Surrogate-model predictions

β-Ga2O3, Sn substituting for Ga adjacent to substitutional La on the Ga site / ML-predicted HSE06 / energy gain upon La_Ga(+1) + Sn_Ga(+1) → La_Ga–Sn_Ga(+2): -0.24 eV
rhombohedral LaAlO3 (R-3c), Ga at a site normally held by Al with the Sr-on-La substitution as its nearest neighbour / ML-HSE06 / fixed-charge binding energy (q = +1): 0.17 eV
diamond cubic Si (Fd-3m), Cl_i-Ni_i pair / surrogate HSE06 / charge-neutral pair binding energy: 0.32 eV
zinc-blende GaAs, complex of the Y_Ga substitutional defect and Y at a site normally held by Ga at nearest-neighbour separation / estimated HSE06 / binding energy (positive if they attract) (between neutral defects): -0.1 eV
hexagonal La2O3 (P-3m1), complex of C substituting for O and Mg at a La site / ML-predicted HSE06 / pair binding energy at total charge +1: 1.41 eV
2H-MoS2, interstitial Cu as a nearest neighbour of an interstitial Be atom / ML-estimated HSE06 / reaction energy gain for Be_i(0) + Cu_i(+1) → Be_i–Cu_i(+1): 0.91 eV
wurtzite AlN (P63mc), Sc-on-Al substitution paired with Y at a site normally held by Al at nearest-neighbour distance / surrogate HSE06 / energy released by the reaction Sc_Al(0) + Y_Al(0) → Sc_Al–Y_Al(0): -0.06 eV
Cu2O (Pn-3m), F_i-Mn_i pair / surrogate HSE06 / binding energy of the +1 complex: 1.49 eV
HfZrO4 (Pc), Ta on Hf's site next to W on Hf's site, an ordered alloy / ML-estimated HSE06 / binding energy (positive if they attract) (between neutral defects): 0.22 eV
SiGe, ordered as zinc blende (the real alloy is random), In on Si's site next to interstitial N / surrogate HSE06 / energy gain upon In_Si(-1) + N_i(+1) → In_Si–N_i(0): 0.57 eV
monoclinic ZrO2, substitutional S on the O site adjacent to a single Ti atom replacing Zr / ML-HSE06 / complex binding energy for total charge 0: 0.64 eV
sinoite (Si2N2O), Ga replacing a Si atom paired with P on the N site / surrogate HSE06 / binding energy (positive if they attract) (Ga_Si(0) + P_N(+1) → Ga_Si–P_N(+1)): 1.9 eV